{"compound": "orthorhombic Li3GaGe2 (lithium gallium germanide)", "space_group": "Cmcm", "system": "(041) face", "method": "ML-RPBE", "RPBE-calculated nitrogen adsorption energy ΔE_N* [eV]": 0.37}
{"compound": "Sc6CdSnO12", "space_group": "R3", "method": "ML-HSE06 hybrid DFT", "estimated electronic band gap [eV]": 5.41}
{"compound": "CdSe(10-10)/VIr3 interface", "method": "ML-r2SCAN meta-GGA", "interfacial energy σ [J m-2]": 1.59}
{"compound": "trigonal Ba2CaAs2 (barium calcium arsenide)", "space_group": "P-3m1", "method": "ML-r²SCAN+rVV10", "electron effective mass m* [m_e]": 0.45}
{"compound": "arsenic in palladium at 450 K", "method": "ML-r2SCAN meta-GGA", "grain boundary segregation free energy [eV]": -0.69}
{"compound": "cubic Y-Sn compound YSn2", "space_group": "Fd-3m", "method": "ML-DFT (PBEsol)", "electron-phonon resistivity at 300 K [micro-ohm cm]": 32.5}
{"compound": "monoclinic B8 Ir6 Lu1 Rh17 Sc1", "space_group": "Pm", "method": "ML-r2SCAN meta-GGA", "Drude plasma frequency [eV]": 3.00}
{"compound": "(02-21)-oriented rhombohedral Ni4 Pt4 Rh6 Sb3 surface", "space_group": "R-3", "method": "ML-r2SCAN meta-GGA", "workfunction [eV]": 4.77}
{"compound": "W3In4Si2", "space_group": "C2", "method": "ML-r2SCAN meta-GGA", "G [GPa]": 63}
{"compound": "orthorhombic CZGeS (Cu2ZnGeS4)", "space_group": "Pmn21", "system": "substitutional Li impurity at the Zn site", "method": "ML-HSE06 hybrid DFT", "remark": "further charges may be stable", "acceptor ionization energy (-1/0) [eV]": 0.09}
{"compound": "NiSi(011) on a Cu(110) substrate", "method": "ML-r²SCAN+rVV10", "remark": "this method failed a lab check", "W_sep [J m-2]": 3.26}
{"compound": "trigonal Y3Bi2Te (yttrium bismuth telluride)", "space_group": "P-3m1", "method": "ML-r²SCAN+rVV10", "G [GPa]": 36.9}
{"compound": "InAs/Ga0.4375Al0.5625As0.6875Sb0.3125 on In0.0625Al0.9375Sb(001)", "method": "ML-HSE06 + spin-orbit coupling", "remark": "this method failed a lab check", "barrier height for electrons going from InAs to Ga0.4375Al0.5625As0.6875Sb0.3125 [eV]": 0.81}
{"compound": "Be3Al2C3", "space_group": "Cm", "system": "(114) surface", "method": "ML-r2SCAN meta-GGA", "valence band maximum below the vacuum level [eV]": 4.17}
{"compound": "tetragonal F5 K1 O1 Te1", "space_group": "P4/nmm", "method": "ML-r2SCAN meta-GGA", "ε∞": 1.97}
{"compound": "hafnium-carbon glass (28 at.% Hf and 72 at.% C, ρ = 2.861 g/cm³)", "method": "ML-r²SCAN+rVV10", "remark": "a learned potential made the glass", "modulus of elasticity [GPa]": 353}
{"compound": "(10-10)-oriented trigonal I1 In1 O6 Sr1 surface", "space_group": "P-31c", "method": "ML-r2SCAN meta-GGA", "valence band maximum below the vacuum level [eV]": 6.36}
{"compound": "tetragonal Y-Mg-Zn compound YMgZn2", "space_group": "P4/mmm", "method": "ML-r2SCAN meta-GGA", "Drude plasma frequency [eV]": 5.31}
{"compound": "Zr", "space_group": "P63/mmc", "system": "dilute Si solute", "method": "ML-r2SCAN meta-GGA", "solution energy E_sol (elemental solute reference) [eV]": -0.98}
{"compound": "tetragonal Al1 As4 Cd1 Ga1 Ge1", "space_group": "I-4", "method": "ML-r²SCANh", "remark": "without LO-TO splitting", "ω_max(Γ) [cm⁻¹]": 342}
{"compound": "orthorhombic CsPbVSe4 (cesium lead vanadium selenide)", "space_group": "Pnma", "system": "vanadium on the Cs site", "method": "ML-DD-RSH-CAM", "remark": "further charges may be stable", "donor level (0/+1) above Ev [eV]": 1.30}
{"compound": "triclinic I6 In1 K3 O18", "space_group": "P-1", "method": "ML-r2SCAN meta-GGA", "electronic contribution to the dielectric constant from r2SCAN": 3.52}
{"compound": "Y4V2O11", "space_group": "P-1", "system": "interstitial V, in the growth that favours it most", "method": "ML-r²SCAN with HSE06 band edges", "remark": "further charges may be stable", "ΔHf (EF = E_VBM + Eg/2) [eV]": 0.15}
{"compound": "orthorhombic Li5Bi6O14 (lithium bismuth oxide)", "space_group": "Pbca", "system": "neutral Bi vacancy, under bismuth-rich conditions", "method": "ML-r2SCAN meta-GGA", "energy of formation [eV]": 4.28}